Rough figures, taken from calculations and perturbed at random.

The transition level above valence band (+1/0) that approximate r2SCAN meta-GGA assigns to a nearest-neighbor Cl_S–C_S pair in molybdenite (molybdenum disulfide) (P63/mmc, #194) is about 0.03 eV.
The predicted electron barrier from the lower sheet into the upper for a MoSeTe/PtTeSe van der Waals heterostructure, using approximate r2SCAN+rVV10 with HSE06 band edges, is 1.15 eV.
With exchange and correlation described by approximate HSE06 hybrid DFT, the transition level above valence band (+4/+3) for a nearest-neighbor V_C–V_C pair in 3C-silicon carbide (F-43m, #216) is 0.5 eV.
Approximate r2SCAN meta-GGA puts the solute-vacancy binding energy (positive if they attract) for vacancy-mediated Nb diffusion on the Ta sublattice in tantalum (Im-3m, #229, bcc) at 0.0 eV.
Approximate HSE06 hybrid DFT migration barrier (within the (0 0 1) plane) for Ar hopping between interstitial positions in silicon carbide (P63mc, #186, 4H, neutral) (remark: At the highest saddle the closed shell isn't the lowest electronic state): 2.03 eV.
Approximate r2SCAN with HSE06 band edges | VIr3 on AlGaN2(000-1) (remark: this method failed its lab check) | electron barrier | 2.74 eV
For the electron barrier from the lower sheet into the upper for a GaS/WSi2N4 van der Waals heterostructure, the approximate r2SCAN+rVV10 with HSE06 band edges value is about -0.67 eV.
The table lists the approximate HSE06+SOC hole barrier from the first layer into the second for the Hg0.3125Mg0.6875S0.5Te0.5/In0.25Al0.75As0.1875Sb0.8125 heterojunction, (110) orientation, at the in-plane lattice constant of InAs as -0.8 eV.
Note on a nearest-neighbor H_i–O_N pair in h-boron nitride (remark: O_N–H_i(+2) is lower with its parts further apart): transition level above valence band (+2/+1) with approximate r2SCAN meta-GGA is about -0.5 eV.
This section concerns Be substituting for Al or In at the In0.5Al0.5As/InP(001) interface (1.43 x 10^14 cm^-2), whose segregation energy (from the interior of InP) in approximate HSE06 hybrid DFT is about -0.15 eV.
With approximate r2SCAN meta-GGA, the partition energy (inside In0.25Ga0.75N less inside GaN) for Zn substituting for Ga or In at the In0.25Ga0.75N/GaN(0001) interface (2.85 x 10^14 cm^-2) is -0.16 eV.
The approximate r2SCAN+rVV10 with HSE06 band edges prediction for the electron barrier from the lower sheet into the upper of Sb2Te2Se on HfS2 is 0.1 eV.
Turning to crystalline Nb3Be on amorphous ZrO2, with 7 interfacial O atoms per nm² (remark: a learned potential made the glass), the approximate r2SCAN meta-GGA unrelaxed work of separation amounts to about 3.73 J/m².
This section concerns the hexagonal BeO (0001)A/orthorhombic perovskite GdGaO3 (110) heterojunction (remark: 4f levels left out), whose valence offset (film less substrate) in approximate r2SCAN+rVV10 with HSE06 band edges is 0.32 eV.
For the metastable transition level above valence band (+1/0) of a nearest-neighbor S_N–O_N pair in aluminum nitride, approximate PBE0 yields 4.81 eV.
Entry for Cl (interstitial) at the boundary between the Si0.5Ge0.5 layer and the underlying Si(001) (1.69 x 10^14 cm^-2) (remark: the alloy is an ordered stand-in): approximate HSE06 hybrid DFT partition energy (inside Si0.5Ge0.5 less inside Si) = -0.1 eV.
Estimated electron barrier for the HfO2 (210) (polar orthorhombic hafnia structure)/Pb (001) interface (approximate r2SCAN+rVV10 with HSE06 band edges): 2.5 eV.
